Task: estimate the ML-r²SCAN+rVV10 result for triclinic C10H15CaAsCl9P2 [P-1].
Answer: VB1–VB2 splitting 0.173 eV

Task: estimate the ML-r²SCAN+rVV10 result for Ba2AlSiAs [P21/m].
Answer: VB1–VB2 splitting 0.374 eV

Task: estimate the ML-DFT-r2SCAN result for triclinic RbAu(TeO4)2 [P-1].
Answer: VB1–VB2 splitting 0.247 eV

Q: What does ML-DFT-r2SCAN give for hexagonal ZnHf2O5 [P63/mmc]?
A: The VB1–VB2 splitting is 0.090 eV.

Task: estimate the ML-r²SCAN+rVV10 result for cubic Y3Cu3Sb4 [I-43d].
Answer: VB1–VB2 splitting 0.000 eV

Q: What does ML-DFT-r2SCAN give for Ba3Er2O5Br2 [I4/mmm]?
A: The VB1–VB2 splitting is 0.000 eV.

Task: estimate the ML-DFT-r2SCAN result for monoclinic Na4Sc3Fe3S2O20 [C2/m].
Answer: VB1–VB2 splitting 0.148 eV

Task: estimate the ML-r²SCAN+rVV10 result for Ge10H14CdN4O4 [P-1].
Answer: VB1–VB2 splitting 0.137 eV

Task: estimate the ML-DFT-r2SCAN result for orthorhombic SrMg2CaF8 [Cmmm].
Answer: VB1–VB2 splitting 0.021 eV

Q: What does ML-r²SCAN+rVV10 give for trigonal Tl2SnAs2O6 [P-3m1]?
A: The VB1–VB2 splitting is 0.211 eV.

Task: estimate the ML-DFT-r2SCAN result for trigonal SrCa2S3 [P-3m1].
Answer: VB1–VB2 splitting 0.003 eV

Q: What does ML-DFT-r2SCAN give for triclinic Na4WO2N2 [P-1]?
A: The VB1–VB2 splitting is 0.045 eV.

Task: estimate the ML-DFT-r2SCAN result for orthorhombic Na5IrH8 [Cmmm].
Answer: VB1–VB2 splitting 0.005 eV

Task: estimate the ML-DFT-r2SCAN result for Ba6Ta3P3Cl2O20 [P21].
Answer: VB1–VB2 splitting 0.002 eV

Q: What does ML-DFT-r2SCAN give for monoclinic GdFe3O6 [P21/c]?
A: The VB1–VB2 splitting is 0.007 eV.

Q: What does ML-r²SCAN+rVV10 give for triclinic C16H22Br2N2 [P-1]?
A: The VB1–VB2 splitting is 0.066 eV.